Surrogate-model predictions

Compound; Space group; Case; Functional; Result
α-Al2O3; -; arsenic–tantalum complex (As_Al–Ta_Al); ML-predicted HSE06; binding energy (positive if they attract) (As_Al(-2) + Ta_Al(-1) → As_Al–Ta_Al(-3)) 1.2 eV
monoclinic ZrO2; P2_1/c, no. 14; tungsten–hydrogen complex (W_Zr–H_i); surrogate HSE06; binding energy (positive if they attract) (W_Zr(+1) + H_i(-1) → W_Zr–H_i(0)) 1.1 eV
CaF2; Fm-3m; As on F's site next to interstitial N; surrogate HSE06; binding energy (positive if they attract) (As_F(+1) + N_i(+1) → As_F–N_i(+2)) 2.45 eV
ceria (CeO2); Fm-3m, no. 225; yttrium–vacancy complex (Y_Ce–V_Ce); estimated HSE06; binding energy (positive if they attract) (Y_Ce(-1) + v_Ce(+1) → Y_Ce–v_Ce(0)) 0.61 eV
HfZrO4; Pc, no. 7; copper–lanthanum complex (Cu_Zr–La_Hf), an ordered alloy; ML-HSE06; binding energy (positive if they attract) (between neutral defects) 1.34 eV
monoclinic HfO2; P21/c; Nb on Hf's site next to interstitial F; surrogate HSE06; binding energy (positive if they attract) (Nb_Hf(+1) + F_i(0) → Nb_Hf–F_i(+1)) -0.02 eV
InGaZnO4; P2/m, no. 10; lithium–phosphorus complex (Li_In–P_O), an ordered alloy; ML-HSE06; binding energy (positive if they attract) (between neutral defects) 3.77 eV
rhombohedral LaAlO3; R-3c, no. 167; boron–strontium complex (B_Al–Sr_La); ML-predicted HSE06; binding energy (positive if they attract) (B_Al(+1) + Sr_La(0) → B_Al–Sr_La(+1)) 0.56 eV